Machine-learning estimates:

With ML-r2SCAN with hybrid band edges, we obtain for SiGe with an a-Ti₀.₆Hf₀.₄O₂ overlayer (remark: a learned potential made the glass; this method failed a lab check) a conduction band discontinuity (Ti₀.₆Hf₀.₄O₂ relative to SiGe) of 0.8 eV.

With ML-r2SCAN+rVV10 with HSE06 band edges, we obtain for a film of I4₁/amd Mo₂N(001) on Aem2 Bi₂TeO₅(100) (remark: this method failed a lab check) an electron Schottky barrier of 0.7 eV.

Calculations on Ag migration by the vacancy mechanism in AgGaTe2 (space group R-3m) (path: the easiest) with ML-r2SCAN on a learned potential's paths yield an Em of 0.3 eV.

Calculations on R3̄m RbNdS₂(0001) on a P4₂/mnm GeO₂(100) substrate with ML-r2SCAN+rVV10 (remark: this method failed a lab check) yield an interfacial work of separation of 0.4 J/m2.